Estimates for ideal, clean interfaces

Calculations on I4/mmm Sr2ZnN2(001) on Pnma BaI2(100) with estimated r²SCAN+rVV10 yield a work of separation of 0.33 J/m2.

With estimated r²SCAN+rVV10, we obtain for Sr(111) on TiSi(110) (FeB structure) (remark: this method has passed no lab check, and failed one on pairs that react) a work of separation of 1.68 J/m2.